Calculated results with some random noise added

* α-Al2O3, La_Al–Cu_i: approximate DFT-HSE06 (remark: La_Al–Cu_i(+2) is lower with its parts further apart) (+/2+) thermodynamic transition level below the conduction band edge 5.56 eV
* baddeleyite (ZrO2), N_O–Si_Zr: approximate DFT-HSE06 (remark: N_O–Si_Zr(+5) can rearrange into a lower defect; N_O–Si_Zr(+5) may not be converged; N_O–Si_Zr(+4) has rearranged away from the named sites) (4+/5+) thermodynamic transition level below the conduction band edge 4.73 eV
* B1 MgO, Ga_Mg–Vac_Mg: approximate DFT-HSE06 (-/0) thermodynamic transition level below the conduction band edge 6.32 eV
* zinc-blende GaSb (space group F-43m), Sb vacancy: approximate DFT-HSE06 (remark: v_Sb(-1) can rearrange into a lower defect; v_Sb(-2) can rearrange into a lower defect; v_Sb can rearrange into a lower defect; at or just beyond a band edge in HSE06) (2-/-) thermodynamic transition level below the conduction band edge -0.05 eV
* 2H-MoS2 (space group P6_3/mmc, #194), Cl_S–Ta_Mo: approximate DFT-HSE06 (-/0) thermodynamic transition level below the conduction band edge 0.51 eV
* wurtzite AlN (space group P63mc), Zr on Al's site next to Zr on Al's site: approximate DFT-HSE06 (0/+) thermodynamic transition level below the conduction band edge 2.11 eV
* m-HfO2, point defect N_O: approximate DFT-HSE06 (remark: N_O(+5) may not be converged) (4+/5+) thermodynamic transition level below the conduction band edge 4.96 eV
* ZrSiO4 (space group I4_1/amd, #141), F_O–P_Si: approximate DFT-HSE06 (remark: some electrons of F_O–P_Si(-4) may be the host's own) (4-/0) thermodynamic transition level below the conduction band edge 0.55 eV